BiB3Se4S2 (#2), N atom occupying a S lattice site (N_{S}), in the growth that favours it most; ML-r2SCAN+rVV10 with HSE06 band edges (remark: further charges may be stable); formation energy for EF in the middle of the band gap: 2.11 eV
In5P3Te3 (#25), Te on the In site (Te_{In}), in the growth that favours it most; ML-r2SCAN with HSE06 band edges (remark: further charges may be stable); formation energy for EF in the middle of the band gap: 1.92 eV
InBiSe3 (#62), Se on the Bi site (Se_{Bi}), in the growth that favours it most; ML-r2SCAN+rVV10 with HSE06 band edges (remark: further charges may be stable); formation energy for EF in the middle of the band gap: 0.91 eV
Cu4SnP10 (#160), O atom occupying a P lattice site (O_{P}), in the growth that favours it most; ML-r2SCAN with HSE06 band edges (remark: further charges may be stable); formation energy for EF in the middle of the band gap: 1.81 eV
TeO2 (Fdd2), Mn on Te's site, in the growth that favours it most; ML-r2SCAN with HSE06 band edges (remark: further charges may be stable); formation energy for EF in the middle of the band gap: 1.41 eV
Ta2Ni3O8 (Pbam), Ta on Ni's site, in the growth that favours it most; ML-r2SCAN with HSE06 band edges (remark: further charges may be stable); formation energy for EF in the middle of the band gap: 0.72 eV
Ba2Eu2ZnPtO8 (Pnma), interstitial Na, in the growth that favours it most; ML-r2SCAN with HSE06 band edges (remark: further charges may be stable); formation energy for EF in the middle of the band gap: 2.57 eV
BiSb3Te6 (R-3m), interstitial H, in the growth that favours it most; ML-r2SCAN+rVV10 with HSE06 band edges (remark: further charges may be stable); formation energy for EF in the middle of the band gap: 1.69 eV
Sm2O2S (#164), Sm-site vacancy (V_{Sm}), in the growth that favours it most; ML-r2SCAN with HSE06 band edges (remark: further charges may be stable); formation energy for EF in the middle of the band gap: 2.52 eV
Zn2InBiAs2Se2 (Cm), As vacancy, in the growth that favours it most; ML-r2SCAN with HSE06 band edges (remark: further charges may be stable); formation energy for EF in the middle of the band gap: 1.58 eV
RbPuP2S7 (#14), O atom occupying a S lattice site (O_{S}), in the growth that favours it most; ML-r2SCAN+rVV10 with HSE06 band edges (remark: further charges may be stable); formation energy for EF in the middle of the band gap: 0.39 eV
WO3 (#62), Re atom occupying a W lattice site (Re_{W}); an ML model of the study of a defect (r2SCAN, against HSE06's band edges, with one trapped carrier's self-interaction removed) (remark: further charges may be stable); defect formation energy at mid-gap under the most favorable growth conditions: -0.37 eV
In7AsP6 (#146), H interstitial (H_{i}); an ML model of the study of a defect (r2SCAN+rVV10, against HSE06's band edges) (remark: further charges may be stable); defect formation energy at mid-gap under the most favorable growth conditions: 1.48 eV
Ba2Ca(GaO3)2 (#12), C atom occupying an O lattice site (C_{O}), in the growth that favours it most; ML-r2SCAN with HSE06 band edges (remark: further charges may be stable); formation energy for EF in the middle of the band gap: 3.71 eV
NaCaMnO3(OH) (#4), H-site vacancy (V_{H}), in the growth that favours it most; ML-r2SCAN with HSE06 band edges (remark: further charges may be stable); formation energy for EF in the middle of the band gap: 0.51 eV
Ca5Ga2Sb6 (#55), Te atom occupying a Sb lattice site (Te_{Sb}), in the growth that favours it most; ML-r2SCAN+rVV10 with HSE06 band edges (remark: further charges may be stable); formation energy for EF in the middle of the band gap: 0.84 eV